Machine-learning estimates, not calculations

4H-carborundum in P6_3mc, Na_i–B_C / ML-DFT-HSE06 / association energy for Fermi level at the conduction band minimum (energy released on pairing) 0.85 eV
α-Al2O3 in R-3c, Ca on Al's site next to Se on O's site / surrogate DFT-HSE06 / association energy for Fermi level at the conduction band minimum (energy released on pairing) 0.16 eV
InGaZnO4 in P2/m, Al on Zn's site next to B on Ga's site, an ordered alloy / ML-DFT-HSE06 / association energy for Fermi level at the valence band maximum (energy released on pairing) -0.16 eV
cubic carbon in Fd-3m, Cu_i–C_i / ML-predicted DFT-HSE06 / association energy for (C_i–Cu_i) (q = +1) from C_i (q = 0) + Cu_i (q = +1) (energy released on pairing) 2.21 eV
sphalerite (zinc monosulfide), La_Zn–Cl_S / ML-estimated DFT-HSE06 / association energy for (Cl_S–La_Zn) (q = +2) from Cl_S (q = +1) + La_Zn (q = +1) (energy released on pairing) -0.32 eV
monoclinic HfO2 in P21/c, Be on Hf's site next to Mg on Hf's site / ML-predicted DFT-HSE06 / association energy for (Be_Hf–Mg_Hf) (q = -4) from Be_Hf (q = -2) + Mg_Hf (q = -2) (energy released on pairing) -0.53 eV
gallium mononitride, Y_Ga–Si_N / estimated DFT-HSE06 / association energy for Fermi level in the middle of the gap (energy released on pairing) -0.2 eV
elemental silicon, Fe_i–Se_Si / surrogate DFT-HSE06 / association energy for (Se_Si–Fe_i) (q = 0) from Se_Si (q = 0) + Fe_i (q = 0) (energy released on pairing) 0.57 eV
bixbyite diindium trioxide, Ta_In–Cu_In / ML-estimated DFT-HSE06 / association energy for Fermi level at the host's own trapped hole's level (energy released on pairing) -0.03 eV
2H-tungsten(IV) selenide in P6_3/mmc, S_Se–Be_W / surrogate DFT-HSE06 / association energy for (Be_W–S_Se) (q = 0) from Be_W (q = 0) + S_Se (q = 0) (energy released on pairing) 0.35 eV
aluminium nitride, Zr_Al–Re_Al / ML-predicted DFT-HSE06 / association energy for neutral defects (energy released on pairing) 1.22 eV
gallium monoarsenide, Sb_Ga–P_As / ML-estimated DFT-HSE06 / association energy for (P_As–Sb_Ga) (q = 0) from P_As (q = 0) + Sb_Ga (q = +2) + 2 e⁻ (energy released on pairing) 0.27 eV
zinc-blende Si0.5Ge0.5 in F-43m, V_Ge–Pt_Ge, chemically ordered alloy / ML-estimated DFT-HSE06 / association energy for neutral defects (energy released on pairing) 1.06 eV
monoclinic zirconium(IV) oxide in P2_1/c, Si_Zr–Cd_Zr / ML-predicted DFT-HSE06 / association energy for Fermi level at the conduction band minimum (energy released on pairing) -0.14 eV
alpha-calcium difluoride, Nb_Ca–As_Ca / surrogate DFT-HSE06 / association energy for Fermi level in the middle of the gap (energy released on pairing) 0.38 eV
zinc monoxide, Co_i–Cu_Zn / ML-predicted DFT-HSE06 / association energy for Fermi level in the middle of the gap (energy released on pairing) 0.52 eV
β-trisilicon tetranitride, Be_i–V_Si / surrogate DFT-HSE06 / association energy for (V_Si–Be_i) (q = -2) from V_Si (q = -4) + Be_i (q = +2) (energy released on pairing) 6.64 eV
α-quartz SiO2 in P3221, As on Si's site next to O on Si's site / ML-predicted DFT-HSE06 / association energy for (As_Si–O_Si) (q = -1) from As_Si (q = -1) + O_Si (q = 0) (energy released on pairing) 2 eV
h-BN in P63/mmc, F on N's site next to a vacancy of B / surrogate DFT-HSE06 / association energy for Fermi level at the conduction band minimum (energy released on pairing) 3.48 eV
cubic yttrium sesquioxide, Mo_Y–Cd_Y / estimated DFT-HSE06 / association energy for neutral defects (energy released on pairing) 3.51 eV
antiferrodistortive strontium titanium trioxide, Sb_Ti–La_Ti / surrogate DFT-HSE06 / association energy for (La_Ti–Sb_Ti) (q = 0) from La_Ti (q = -1) + Sb_Ti (q = +1) (energy released on pairing) -0.09 eV
bromellite (beryllium monoxide), K_i–N_O / surrogate DFT-HSE06 / association energy for Fermi level in the middle of the gap (energy released on pairing) 1.12 eV
diamond-cubic Ge in Fd-3m, Al on Ge's site next to Zn on Ge's site / ML-estimated DFT-HSE06 / association energy for Fermi level at the conduction band minimum (energy released on pairing) -0.93 eV
monoclinic ordered Hf0.5Zr0.5O2 in Pc, Fe_i–Ta_Hf, chemically ordered alloy / ML-predicted DFT-HSE06 / association energy for (Ta_Hf–Fe_i) (q = +4) from Ta_Hf (q = +1) + Fe_i (q = +3) (energy released on pairing) -0.35 eV